Values estimated by a neural network for materials that may not exist

Q: What does ML-r2SCAN with HSE06 band edges give for Hg replacing Tl in rhombohedral TlCaF₃ (R3m) (in the growth that favours it most) (remark: further charges may be stable)?
A: The midgap formation energy is 0.93 eV.

Task: estimate the ML-r2SCAN+rVV10 with HSE06 band edges result for Os(10-10)/monolayer HfSe₂ (remark: this method failed a lab check).
Answer: n-SBH 0.35 eV

Q: What does ML-r2SCAN give for Na2LiP (P63/mmc)?
A: The effective hole mass is 1.22 m₀.

Task: estimate the ML-r2SCAN result for a (023) slab of orthorhombic Ti₄CO₂ (Cmcm).
Answer: WF 3.40 eV

Q: What does ML-r2SCAN give for monoclinic HgAl₂SiO₆ (C2)?
A: The effective hole mass is 3.3 m₀.

Task: estimate the ML-r2SCAN+U result for monoclinic HZr₂F₆ (C2) (at 300 K).
Answer: κ_L (isotopically pure) 3.8 W/(m·K)

Q: What does ML-r2SCAN+rVV10 give for monoclinic Sr₂Au₂Bi₃ (C2/m)?
A: The shear modulus is 17.6 GPa.

Q: What does ML-r2SCAN give for KTa2NbN4 (P21/m)?
A: The heat of formation is -1.12 eV atom⁻¹.